All results below come from a machine-learned surrogate that estimates what the named method would give; none is a calculation or measurement. Some random noise has been added.

Using estimated r²SCAN, we find that the dopant segregation energy (best interface site relative to the semiconductor interior, negative if the interface is preferred) for boron at an interstitial site at an interface site in the Sb/Si(111) stack (remark: an idealized interface) is about -2.40 eV.
What does estimated HSE06 give for the binding energy E$_b$ (neutral pair from neutral constituents, energy cost of separating the pair) of $\mathrm{W_{Ge}}$-$\mathrm{S_{i}}$ in zinc-blende Si$_{0.5}$Ge$_{0.5}$ (F$\bar{4}$3m, #216, ordered alloy)? 1.9 eV.
The estimated HSE06 functional places the trapping energy (energy released when the neutral cluster binds one more neutral interstitial) for a single Bi4V defect in diamond cubic Si with an extra sulfur atom between lattice sites attached at 0.3 eV.
Method: estimated r²SCAN; property: interfacial work of separation (both surfaces relaxed, impurity retained by the one that binds it more strongly); structure: the Sb(0001)/Re-terminated ReB2(0001) (rhenium diboride structure) junction incorporating 1.14 ML of chromium (remark: not checked against measurements); value: 2.87 J/m2.
With the estimated r²SCAN+rVV10 functional, the relaxed adhesion energy (work per area to split the interface, minimized over which surface keeps the impurity) for AgMg(110) deposited over magnesium at an areal density of 8.1 nm^-2 on ZrO2(111) (baddeleyite structure) (remark: this method failed a lab check: a work of adhesion's change between two substrates) works out to 1.2 J/m2.
Question: For substitutional magnesium on the indium site complexed with substitutional manganese on the indium site in bixbyite In<sub>2</sub>O<sub>3</sub> (Ia-3, No. 206), what is the binding energy of the complex (neutral defects, positive means attraction) in estimated HSE06? Answer: about 1.0 eV.
Property: binding energy Eb for neutral pair from neutral constituents (positive = bound); system: W-site Cr next to a Ti interstitial in 2H-tungsten diselenide; estimated HSE06 value: 1.1 eV.
The cluster binding energy (isolated neutral vacancy and dopants minus the neutral cluster) for the dopant-decorated vacancy TeMgV in diamond cubic Si (No. 227), according to estimated HSE06, is 5.2 eV.
For a vacancy whose nearest neighbours include one Be and three Mg in diamond-cubic Ge (Fd-3m), the estimated HSE06 total neutral-cluster binding energy is 3.47 eV.
Estimated r²SCAN segregation energy (energy change on moving the dopant from inside the semiconductor to its most stable interface site) for a single sulfur atom replacing Si at the buried interface of Rh-covered Si(111) (remark: an idealized interface): -2.4 eV.
The estimated r²SCAN bulk-to-interface transfer energy (dopant energy at the best interface site minus that in the semiconductor) for one sulfur atom in an interstitial position sitting between the Pb film and the Si(100) surface (remark: an idealized interface) is -2.52 eV.
